Formula, Symmetry, System, Theory, Remark, Result
a-Si7Te63Zr30, -, -, ML-r2SCAN with HSE06's shift, a learned potential made the glass; this method failed a lab check, estimated Tauc gap energy ET 1.23 eV
In2AsP(110) contacted by ScAs, -, -, ML-r²SCAN, -, areal energy density of the interface 0.68 J/m²
C16H16NOP, P21, -, ML-r2SCAN+rVV10, -, CBM effective mass 5.9 m0
SrCa2(AsO4)2, "R-3m, No. 166", -, ML-HSE06, without LO-TO splitting, maximum zone-center phonon frequency (no LO-TO splitting) 881 1/cm
SiGe(110) contacted by ZrC, -, -, ML-r2SCAN with HSE06 band edges, this method failed a lab check, n-type SBH 0.64 eV
SrSc2Si3O10, "P2_1/m, No. 11", T/K = 300, ML-r²SCAN, -, phonon thermal conductivity of the isotopically pure crystal 5.0 W m⁻¹ K⁻¹
"a-HfO2 with a largely disordered IrHf metal gate, with 2 O/nm² at the interface", -, -, ML-r²SCAN, a learned potential made the glass, work of separation W_sep without relaxation 4.31 J/m²
Sr7SiN6, "Ibam, No. 72", -, ML-r²SCAN, without LO-TO splitting, maximum zone-center phonon frequency (no LO-TO splitting) 724 1/cm
Sm3Mg2BiH3S3O7, "I4/mmm, No. 139", -, ML-r²SCAN, -, bulk modulus 84 GPa
Hf2GeSi3, Amm2, -, ML-r²SCAN, -, estimated bandgap 0.00 eV
MgSr4O5 (20-1) surface, "C2/m, No. 12", from the bulk band edges, ML-r²SCAN, -, valence band maximum below the vacuum level 3.98 eV
"film of C15 YRh2(111) on cubic MgAu(110), lattice match 4", -, -, ML-r2SCAN+rVV10, this method failed a lab check, interface separation energy 2.65 J/m²